Surrogate-model predictions

- SiC (F-43m), Ca migration by the vacancy mechanism, 3C, on Si's site, paired with a vacancy of Si, charge -2: surrogate HSE06 migration enthalpy 4.28 eV
- CoSi2 (Fm-3m), potassium hopping via vacancies, fluorite-type, on Si's site, paired with a vacancy of Si: ML-r2SCAN rate-limiting migration barrier 2.28 eV
- tetragonal ZrO2, interstitial Cu atom in charge state 0: ML-r2SCAN migration barrier 1.38 eV
- ZnTe (F-43m), -1 state of Br on interstitial sites, zinc-blende: ML-HSE06 migration barrier 0.97 eV
- Cu2O (Pn-3m), mobile interstitial Co, q = 0, cuprite: estimated r2SCAN energy barrier for diffusion (excluding formation) 0.45 eV
- rutile GeO2, Co interstitial carrying total charge 0: surrogate r2SCAN long-range migration barrier 0.29 eV
- Si2N2O (Cmc21), interstitial He in charge state -2, orthorhombic: ML-r2SCAN migration barrier 1.24 eV
- Sc2O3 (Ia-3), I_O-V_O pair with charge +1, bixbyite: ML-predicted r2SCAN migration enthalpy 3.13 eV